ML estimates (not first-principles results)

Ge2MnO7Sr2 melilite / ML-r²SCAN+U shifted to the HSE06 gap / birefringence at a wavelength of 589 nm 0.0156